Estimates for ideal, clean interfaces

Calculations on Na₃AgO₂(001) on top of CaHCl(001) with ML-predicted r2SCAN+rVV10 yield an ideal work of separation of 0.26 J/m².
Calculations on I4/mcm Ta5Ge3(101) on I4/mcm Mo5Si3(101) with ML-predicted r2SCAN+rVV10 yield an ideal work of separation of 5.6 J/m².
With ML-predicted r2SCAN+rVV10, we obtain for ZnSe(100) on top of MgO(100) an ideal work of separation of 0.67 J/m².
With ML-predicted r2SCAN+rVV10, we obtain for Cu₃Al(021) on top of Ca₃VN₃(010) (remark: this method failed a lab check: work of separation) an ideal work of separation of 1.44 J/m².
Calculations on TbZn(100) on top of BaO(100) with ML-predicted r2SCAN+rVV10 (remark: this method failed a lab check: work of separation) yield an ideal work of separation of 1.19 J/m².
Calculations on TiC(100) on top of TiH₂(101) with ML-predicted r2SCAN+rVV10 yield an ideal work of separation of 2.43 J/m².
With ML-predicted r2SCAN+rVV10, we obtain for TaIr₃(111) on top of PrMg(110) an ideal work of separation of 3.49 J/m².
With ML-predicted r2SCAN+rVV10, we obtain for YPt₂(111) on top of SrHg(111) an ideal work of separation of 2.43 J/m².
Calculations on Ga(111) on top of MgO(100) with ML-predicted r2SCAN+rVV10 (remark: this method failed a lab check: work of separation) yield an ideal work of separation of 0.56 J/m².
Calculations on ZnTe(100) on top of cubic CdS(110) with ML-predicted r2SCAN+rVV10 yield an ideal work of separation of 0.58 J/m².
Calculations on Fddd TiSi2(010) on P4/nmm AgLaOS(001) with ML-predicted r2SCAN+rVV10 (remark: this method failed a lab check: work of separation) yield an ideal work of separation of 1.75 J/m².
With ML-predicted r2SCAN+rVV10, we obtain for Ti₃AlN(110) on top of t-ZrO₂(100) (remark: this method failed a lab check: work of separation) an ideal work of separation of 2.7 J/m².
Calculations on Fd-3m LaRh2(100) on P41212 MgAs4(101) with ML-predicted r2SCAN+rVV10 (remark: this method failed a lab check: work of separation) yield an ideal work of separation of 2.48 J/m².
Calculations on Nb₃Pt(100) on top of cubic NbN(100) with ML-predicted r2SCAN+rVV10 yield an ideal work of separation of 3.31 J/m².
Calculations on Ti₃B₄(001) on top of YPd₃(110) with ML-predicted r2SCAN+rVV10 yield an ideal work of separation of 3.68 J/m².
Calculations on ThN(100) on top of MnPd(001) with ML-predicted r2SCAN+rVV10 yield an ideal work of separation of 2.52 J/m².
Calculations on MnIr(112) on top of MoSi₂(001) with ML-predicted r2SCAN+rVV10 yield an ideal work of separation of 3.95 J/m².
Calculations on AuZn(100) on top of CoSn₂(110) with ML-predicted r2SCAN+rVV10 yield an ideal work of separation of 2.25 J/m².
With ML-predicted r2SCAN+rVV10, we obtain for Fm-3m MgSe(100) on Fd-3m Ge(110) an ideal work of separation of 0.63 J/m².
Calculations on ZrB₂(112̄0) on top of BaI₂(001) with ML-predicted r2SCAN+rVV10 (remark: this method failed a lab check: work of separation) yield an ideal work of separation of 0.77 J/m².
Calculations on Tm(0001) on top of PtGe₂(101) with ML-predicted r2SCAN+rVV10 yield an ideal work of separation of 3.61 J/m².
Calculations on WSi₂(110) on top of Ag₂ZnSnS₄(001) with ML-predicted r2SCAN+rVV10 (remark: this method failed a lab check: work of separation) yield an ideal work of separation of 1.27 J/m².
With ML-predicted r2SCAN+rVV10, we obtain for Y₂C₃(110) on top of Co₂MnSn(110) an ideal work of separation of 2.54 J/m².
With ML-predicted r2SCAN+rVV10, we obtain for WS₂(0001) on top of Ar(111) an ideal work of separation of 0.12 J/m².